Neural-network predictions for possibly hypothetical materials (not simulated directly).

ML-r2SCAN with HSE06 band edges predicts that Si<sub>B</sub> in Li<sub>6</sub>Ho(BO<sub>3</sub>)<sub>3</sub> in #14 (under the most favorable growth conditions for the defect) (remark: further charges may be stable) has a formation energy (E<sub>F</sub> = E<sub>g</sub>/2) of 0.94 eV.